ML estimates:

When 1L-BiOI in contact with Ga(010) is calculated with ML-r²SCAN+rVV10, the unrelaxed work of separation W_sep is 0.26 J/m^2. When 1L-PtS2 in contact with Fe(100) is calculated with ML-r²SCAN+rVV10, the unrelaxed work of separation W_sep is 3.29 J/m^2. When 1L-Sb2Te3 in contact with IrTe2 is calculated with ML-r²SCAN+rVV10, the unrelaxed work of separation W_sep is 0.34 J/m^2. We ran ML-r²SCAN+rVV10 on 1L-MoSSe (Se side down) in contact with Ni(111) and found that its unrelaxed work of separation W_sep is 1.20 J/m^2. We ran ML-r²SCAN+rVV10 on monolayer WSi2N4 on VN(100) and found that its unrelaxed work of separation W_sep is 0.43 J/m^2. We ran ML-r²SCAN+rVV10 on 1L-h-BN in contact with Nb(110) and found that its unrelaxed work of separation W_sep is 1.01 J/m^2. When 1L-SnSe in contact with As(0001) is calculated with ML-r²SCAN+rVV10, the unrelaxed work of separation W_sep is 0.37 J/m^2. We ran ML-r²SCAN+rVV10 on 1L-WSe2 in contact with ZrSiTe and found that its unrelaxed work of separation W_sep is 0.28 J/m^2. When monolayer ZrS2 on Ta2Se is calculated with ML-r²SCAN+rVV10, the unrelaxed work of separation W_sep is 0.43 J/m^2. We ran ML-r²SCAN+rVV10 on monolayer BiOCl on Os(10-10) and found that its unrelaxed work of separation W_sep is 0.63 J/m^2. When 1L-BiOCl in contact with ZrSiTe is calculated with ML-r²SCAN+rVV10, the unrelaxed work of separation W_sep is 0.20 J/m^2. We ran ML-r²SCAN+rVV10 on 1L-SnSe in contact with Ir(111) and found that its unrelaxed work of separation W_sep is 1.81 J/m^2. We ran ML-r²SCAN+rVV10 on 1L-ZrNCl in contact with IrTe2 and found that its unrelaxed work of separation W_sep is 0.22 J/m^2. We ran ML-r²SCAN+rVV10 on monolayer ZrS3 on Pb(111) and found that its unrelaxed work of separation W_sep is 0.42 J/m^2. When 1L-MoTe2 in contact with ZrTe2 is calculated with ML-r²SCAN+rVV10, the unrelaxed work of separation W_sep is 0.27 J/m^2. We ran ML-r²SCAN+rVV10 on 1L-WSSe (S side down) in contact with Ti3C2Cl2 and found that its unrelaxed work of separation W_sep is 0.29 J/m^2. We ran ML-r²SCAN+rVV10 on monolayer PtTe2 on Ni(100) and found that its unrelaxed work of separation W_sep is 1.89 J/m^2. We ran ML-r²SCAN+rVV10 on 1L-BiOCl in contact with Nb(110) and found that its unrelaxed work of separation W_sep is 1.04 J/m^2. We ran ML-r²SCAN+rVV10 on 1L-BiOCl in contact with Ru(10-10) and found that its unrelaxed work of separation W_sep is 0.71 J/m^2. When 1L-PtTe2 in contact with Cr(100) is calculated with ML-r²SCAN+rVV10, the unrelaxed work of separation W_sep is 3.01 J/m^2. When 1L-InSe in contact with Ni(100) is calculated with ML-r²SCAN+rVV10, the unrelaxed work of separation W_sep is 1.88 J/m^2. When monolayer MoS2 on Td-WTe2 is calculated with ML-r²SCAN+rVV10, the unrelaxed work of separation W_sep is 0.27 J/m^2. When 1L-Sb2Te3 in contact with PdTe2 is calculated with ML-r²SCAN+rVV10, the unrelaxed work of separation W_sep is 0.32 J/m^2. When 1L-ZrS3 in contact with Ti2CCl2 is calculated with ML-r²SCAN+rVV10, the unrelaxed work of separation W_sep is 0.28 J/m^2. We ran ML-r²SCAN+rVV10 on 1L-BiOCl in contact with Ta2Se and found that its unrelaxed work of separation W_sep is 0.26 J/m^2. When monolayer ZrS3 on AuIn2(111) is calculated with ML-r²SCAN+rVV10, the unrelaxed work of separation W_sep is 0.45 J/m^2. We ran ML-r²SCAN+rVV10 on 1L-ZrSe2 in contact with 1T-TaSe2 and found that its unrelaxed work of separation W_sep is 0.27 J/m^2. When 1L-PtS2 in contact with Zn(10-10) is calculated with ML-r²SCAN+rVV10, the unrelaxed work of separation W_sep is 0.51 J/m^2. When 1L-Bi2Se3 in contact with TaN(100) is calculated with ML-r²SCAN+rVV10, the unrelaxed work of separation W_sep is 2.72 J/m^2. We ran ML-r²SCAN+rVV10 on 1L-BiOBr in contact with IrTe2 and found that its unrelaxed work of separation W_sep is 0.23 J/m^2. We ran ML-r²SCAN+rVV10 on 1L-PtSe2 in contact with VN(100) and found that its unrelaxed work of separation W_sep is 0.81 J/m^2. When 1L-SnO in contact with 1T-TaS2 is calculated with ML-r²SCAN+rVV10, the unrelaxed work of separation W_sep is 0.24 J/m^2.